Approximate values: calculated results with some random noise added.

In approximate hybrid DFT (HSE06), the binding energy (positive if they attract) (between neutral defects) associated with a pair made of hafnium at the aluminum position and oxygen at the nitrogen position in wurtzite AlN is about 1.4 eV.
Evaluating the top of the highest hop in which the guest moves for vacancy-assisted diffusion of substitutional sulfur on oxygen sites in wurtzite ZnO (P6_3mc, charge state +2) with approximate DFT (r2SCAN) gives 0.64 eV.
We report the approximate hybrid DFT (HSE06) segregation energy (from the interior of Si) for Zn substituting for Ge or Si at the Si0.5Ge0.5/Si(111) heterointerface (1.95 × 10¹⁴ atoms per square centimeter) (remark: the alloy is an ordered stand-in) as about -0.64 eV.
The approximate DFT (r2SCAN) result for the segregation energy (from the interior of Si0.5Ge0.5) of O as an interstitial at the interface of Si0.5Ge0.5 on Si(111) (1.95×10¹⁴ per cm²) (remark: the alloy is an ordered stand-in) is -0.03 eV.
The approximate hybrid DFT (HSE06) functional places the metastable transition level above valence band (0/-1) for Hf on La's site in hexagonal La2O3 (P-3m1) (remark: a level of Hf_La(0) may be missing) at about 4.55 eV.
Turning to a bilayer with GaSe on top of PdSe2 (remark: this method failed a lab check: barrier for holes), the approximate r2SCAN+rVV10 with HSE06 band edges hole barrier from the lower sheet into the upper amounts to 0.3 eV.
Our approximate DFT (r2SCAN) estimate of the segregation energy (from the interior of In0.5Ga0.5As) for C in place of As at the interface of In0.5Al0.5As on In0.5Ga0.5As(001) (1.44×10¹⁴ per cm²) is about -0.22 eV.
Question: For the Zn0.0625Cd0.9375S0.75Se0.25/InP interface (substrate: InP(110)) (remark: this method failed a lab check: barrier for electrons), what is the electron barrier from the first layer into the second in approximate HSE06 with spin–orbit coupling? Answer: 0.1 eV.
Checked the approximate DFT (r2SCAN) migration barrier (in all three dimensions) for vacancy-assisted diffusion of substitutional titanium on gold sites in fcc Au (Fm-3m) and got 0.64 eV.
We report the approximate DFT (r2SCAN) segregation energy (from the interior of Si) for Be substituting for Ge or Si at the Si0.5Ge0.5/Si(001) heterointerface (1.69 × 10¹⁴ atoms per square centimeter) (remark: the alloy is an ordered stand-in) as -0.53 eV.
For titanium at the hafnium position in hafnon (HfSiO4), the transition level above valence band (-1/-2) expected from approximate hybrid DFT (HSE06) is about 6.55 eV.
The predicted binding energy (positive if they attract) (Ga_Si(0) + v_Si(0) → Ga_Si–v_Si(0)) for Ga on Si's site next to a vacancy of Si in 4H-SiC (P63mc) (remark: Ga_Si–v_Si(0) can rearrange into a lower defect; Ga_Si–v_Si can rearrange into a lower defect; v_Si can rearrange into a lower defect), using approximate DFT (r2SCAN), is 0.0 eV.
The approximate DFT (r2SCAN) number for the lowest energy found relative to the nearest pair (charge 0, 5.68 Å apart) of a pair made of a substitutional indium dopant and a substitutional nitrogen dopant in diamond-cubic Ge (Fd-3m) is about 1.4 eV.
As for S on N's site next to Sn on Ga's site in wurtzite GaN (P63mc), the transition level below conduction band (+2/+1) with approximate hybrid DFT (HSE06) comes out at 0.3 eV.
